ML estimates for possibly hypothetical materials (not simulated directly):

ML-DFT (r2SCAN) gives ScIn<sub>3</sub> on top of CdSe(10-10) an interface energy of -0.35 J/m2.

ML-DFT (r2SCAN) predicts that VSn<sub>2</sub> on top of 6H-SiC(0001) has an interface energy of 1.60 J/m2.

ML-DFT (r2SCAN) gives YPt<sub>2</sub> on top of InGaAs<sub>2</sub>(110) an interface energy of 0.36 J/m2.

ML-DFT (r2SCAN) predicts that Zr<sub>2</sub>Pd on top of β-Ga<sub>2</sub>O<sub>3</sub>(-201) has an interface energy of -4.00 J/m2.